These calculated values have been blurred a little, so none is exact.

Next is amorphous HfO2 with a largely disordered NiTa metal gate (remark: a learned potential made the glass), where approximate r²SCAN puts the W_sep (unrelaxed) at 3.28 J/m2.
The approximate r²SCAN functional places the W_sep (unrelaxed) for amorphous HfO2 with a W3Os metal gate (remark: a learned potential made the glass) at about 2.8 J/m2.
Our approximate r²SCAN estimate of the W_sep (unrelaxed) for amorphous ZrO2 with a crystalline WN metal gate, with 7 interfacial O atoms per nm² (remark: a learned potential made the glass) is about 4.5 J/m2.
Property: W_sep (unrelaxed); system: crystalline HfMoN2 on amorphous Al2O3 with 2 O/nm² between them (remark: a learned potential made the glass); approximate r²SCAN value: about 3.17 J/m2.
Question: For 1L-arsenene contacted by Ti2CCl2, what is the W_ad (unrelaxed) in approximate r2SCAN+rVV10? Answer: 0.54 J/m2.
Question: For amorphous ZrO2 with a largely disordered Al metal gate, with 4.5 interfacial O atoms per nm² (remark: a learned potential made the glass), what is the W_sep (unrelaxed) in approximate r²SCAN? Answer: 3.3 J/m2.
For amorphous ZrO2 with a crystalline Mo3AlN4 metal gate, with 4.5 interfacial O atoms per nm² (remark: a learned potential made the glass), the W_sep (unrelaxed) at the approximate r²SCAN level of theory is about 4.50 J/m2.
The approximate r2SCAN+rVV10 W_ad (unrelaxed) for 1L-WSSe (S side down) contacted by NbN (100) is 1.6 J/m2.
If approximate r²SCAN is used for amorphous Al2O3 with a largely disordered CaTi metal gate, with 2 interfacial O atoms per nm² (remark: a learned potential made the glass), the resulting W_sep (unrelaxed) is about 3.61 J/m2.
For the W_ad (unrelaxed) for 1L-HfSe2 contacted by TiTe2, the approximate r2SCAN+rVV10 value is 0.4 J/m2.
Turning to 1L-BiOI contacted by HfN (100), the approximate r2SCAN+rVV10 W_ad (unrelaxed) amounts to 1.39 J/m2.
The W_sep (unrelaxed) that approximate r²SCAN assigns to amorphous Al2O3 with a largely disordered TcY metal gate (remark: a learned potential made the glass) is 4.1 J/m2.
Note on Zn3Ta on amorphous SiO2 (remark: a learned potential made the glass): W_sep (unrelaxed) with approximate r²SCAN is about 1.0 J/m2.
The short answer is that the approximate r²SCAN W_sep (unrelaxed) for crystalline Ta3NbC4 on amorphous ZrO2 (remark: a learned potential made the glass) is 2.15 J/m2.
